Surrogate-model predictions

Q: What does estimated r²SCAN+rVV10 give for cesium tellurium chloride (110) deposited on Sb2TeSe2(0001)?
A: The interface separation energy is 0.19 J m⁻².

Task: estimate the estimated r²SCAN+rVV10 result for ScPt(110) deposited on tantalum disilicide (0001).
Answer: interface separation energy 3.24 J m⁻²